crystal  space group  system  functional  remark  result
Si0.8Sc0.2O1.38N0.35/GaN interface  -  -  ML-r2SCAN with hybrid band edges  a learned potential made the glass; this method failed a lab check  electron barrier height 3.21 eV
Y11ZnSbTe4As5  R-3m  -  ML-r2SCAN+rVV10  -  predicted energy gap 0.00 eV
CaScGa  P4/nmm  -  ML-r²SCAN  -  predicted energy gap 0.00 eV
ZrZnTi5  P4/mmm  (103) surface  an ML model of the study of adsorption in HSE06 (starting from r2SCAN's structures)  -  HSE06-calculated sulfur adsorption energy ΔE_S -3.88 eV
Li4Sr3P4  Immm  -  ML-HSE  -  predicted energy gap 0.68 eV
amorphous Ge15S71Se14  -  -  an ML model of a learned potential  -  mass per unit volume 2.50 g/cm3
amorphous W30Sn28Zn25Al17 oxide  -  -  ML-r²SCAN  a learned potential made the glass  DC dielectric constant 12.3
Bi2MgNb2O9  I4/mmm  bismuth-site vacancy  ML-r2SCAN+rVV10 with HSE06 band edges  further charges may be stable  transition level ε(0/−1) measured from the VBM 0.70 eV
Rb3YCdSiBr12  Pm  -  ML-r2SCAN+rVV10  -  m_h* 2.86 m_0
Ca2CoNpO6  P2_1/c  -  ML-r2SCAN+U  -  CBM effective mass 10.9 m_0
zirconium lanthanum oxynitride glass (La/(Zr+La) = 0.35, N/(N+O) = 0.39)  -  -  ML-r2SCAN with HSE06's shift  a learned potential made the glass; this method failed a lab check  predicted optical band gap E_g from the Tauc plot 3.19 eV
junction between InAlAs (6.25% In) and InGaP (75% In) grown on In0.1875Ga0.8125As(001)  -  -  ML-HSE06 + SOC  this method failed a lab check  conduction band offset E_c(second layer) − E_c(first layer) -0.28 eV
NaPbF3  Pna2_1  -  ML-r²SCAN  -  CBM effective mass 1.31 m_0
MgBi4PdO9  P21/c  -  ML-PBE0  -  static ε_r 34.8
Ni2InAlO5  P-6m2  interstitial Ni  ML-DD-RSH-CAM  further charges may be stable  transition level ε(+1/0) measured from the VBM 3.77 eV
GeSe(001) deposited on Ta3N5(110)  -  -  ML-r2SCAN+rVV10  this method failed a lab check  ideal work of separation 0.71 J m⁻²
Yb3Ge5 on ZnO(10-10)  -  -  ML-r2SCAN with HSE06 band edges  this method failed a lab check  n-SBH -0.27 eV
Zr9H20At2O4Co  P-1  -  ML-HSE  -  predicted energy gap 0.04 eV
Ti with Mg in solid solution (650 K)  -  -  ML-r²SCAN  -  Gibbs free energy of grain boundary segregation -0.17 eV
BeTe(110) deposited on CdZnTe2(100) [zincblende (110)]  -  -  ML-r2SCAN+rVV10 with HSE06 band edges  -  valence band offset E_v(film) − E_v(substrate) -0.03 eV
amorphous Sn72In20Ga8 oxide  -  -  ML-r2SCAN+rVV10  a learned potential made the glass  density (d) 6.58 g/cm3
Mg2ScAsN4  Pmn2_1  neutral nitrogen-site vacancy, N-rich conditions  ML-r²SCAN  -  ΔE_f 2.51 eV
CaTa6GaSi6Os3  Cmcm  -  ML-r²SCAN  -  intraband plasma frequency 2.37 eV
R-3m KPrTe2(10-14) on R-3c Al2O3(0001)  -  -  ML-r2SCAN+rVV10  this method failed a lab check  ideal work of separation 1.07 J m⁻²
Y2Ir2In  Immm  -  ML-revTPSS  -  ΔE_f -0.77 eV per atom
BaNb2O6  Pmma  (100) surface, from the bulk band edges  ML-HSE  -  E_vac − E_VBM 6.58 eV
Cr  Fmmm  -  ML-r²SCAN  -  intraband plasma frequency 3.02 eV
SiO2 covered by TiTl  -  -  ML-r²SCAN  a learned potential made the glass; this method failed a lab check  effective work function 3.96 eV
B6O(01-12) deposited on MoSe2(0001)  -  -  ML-r2SCAN+rVV10 with HSE06 band edges  -  valence band offset E_v(film) − E_v(substrate) -0.85 eV
KCu2SiS4  Pbcm  (1 0 0) face  ML-r²SCAN  -  γ_surf 0.21 J m⁻²
ZrGe/InP(100) Schottky contact  -  -  ML-r²SCAN  -  interfacial energy γ 0.18 J m⁻²
Bi2O(SeO4)2  P-1  neutral selenium-site vacancy, Se-rich conditions  ML-r²SCAN  -  ΔE_f 5.66 eV